This document contains no calculations or measurements, only machine-learned estimates of what each named method would give. Some random noise has been added.

ML-predicted r²SCAN puts the segregation energy (best interface site versus semiconductor bulk, negative values favour pile-up) for a single Al atom replacing Ge at the plane of contact between Yb3Si5 and Ge(001) (remark: an idealized interface) at -1.0 eV.
According to ML-predicted HSE06, the complex binding energy (neutral defects, isolated defects minus complex) for the Cr-Sc pair (Cr_{B}–Sc_{i}) in c-BN equals 3.5 eV.
The entry for an interstitial Li atom at the Ge(110) face beneath a layer of TiSi2 (remark: an idealized interface) records the ML-predicted r²SCAN segregation energy (dopant energy at the best interface site minus that inside the semiconductor) as -0.4 eV.
The ML-predicted HSE06 number for the E_bind (neutral pair from neutral constituents, positive = bound) of C on Si's site next to Re on Ge's site in zinc-blende SiGe (F-43m, an ordered alloy) is 0.8 eV.
For the Cl_i defect at the interface of Ge(111) with an overlayer of CoSi (remark: an idealized interface), we find the ML-predicted r²SCAN segregation energy to be -2.6 eV.
According to ML-predicted r²SCAN+rVV10, the relaxed adhesion energy (work per area to split the interface, minimized over which surface keeps the impurity) for the Bi(0001)/NiSi(111) (MnP type) stack with 7.9 atoms/nm² of F between the layers (remark: this method has passed no lab check, and failed one on pairs that react) equals 0.5 J m-2.
Note on the Cu interstitial at the Ti2Cu3/Si(110) interface (remark: an idealized interface): segregation energy (energy change on moving the dopant from inside the semiconductor to its most stable interface site) with ML-predicted r²SCAN is -1.5 eV.
Estimated association energy (neutral pair from neutral constituents, energy released on pairing) for a pair made of an interstitial manganese atom and an interstitial copper atom in o-hafnia (No. 29) (ML-predicted HSE06): 0.17 eV.
Going by ML-predicted HSE06, the binding energy (positive if they attract) (between neutral defects) for the Cu$_{\mathrm{Zn}}$–Si$_{\mathrm{Zn}}$ center in B4 ZnO should be 2.9 eV.
Using ML-predicted HSE06, we find that the binding energy (positive if they attract) (between neutral defects) for the Ca_{Zn}-Se_{S} associate in cubic ZnS is 0.0 eV.
Based on ML-predicted HSE06, the E_bind for neutral defects (energy cost of separating the pair) for the carbon-tantalum pair (C_Ga–Ta_i) in wurtzite GaN (P63mc) is estimated at 5.6 eV.
Using ML-predicted HSE06, we find that the binding energy (positive if they attract) (between neutral defects) for P at a substitutional site paired with N at a substitutional site in Ge is about 1.57 eV.
For the pairing energy (neutral pair from neutral constituents, energy cost of separating the pair) of B incorporated on the Ti sublattice adjacent to C incorporated on the O sublattice (BTi–CO) in anatase (TiO₂), ML-predicted HSE06 yields about 2.1 eV.
For the Be_Si substitutional defect where YAs meets SiGe(001) (remark: an idealized interface), the minimum segregation energy (interface minus semiconductor interior, at the most favourable site) at the ML-predicted r²SCAN level of theory is about -2.17 eV.
Q: What is the ML-predicted r²SCAN interfacial segregation energy for interstitial Fe sitting between the Yb film and the Ge(110) surface (remark: an idealized interface)? A: -2.7 eV.
This section concerns the S2BeV complex in diamond cubic Si (Fd-3m), whose overall cluster binding energy (all species neutral, positive when more stable than the fully separated parts) in ML-predicted HSE06 is about 7.1 eV.
For reference, the ML-predicted r²SCAN dopant segregation energy (best interface site relative to the semiconductor interior, negative if the interface is preferred) for the LaNi3/Si(111) interface with an interstitial Mo atom (remark: an idealized interface) is -3.0 eV.
[ML-predicted r²SCAN] The dopant segregation energy (best interface site relative to the semiconductor interior, negative if the interface is preferred) for the Nb interstitial at the Pd/SiGe(001) interface (remark: an idealized interface) is about -1.6 eV.
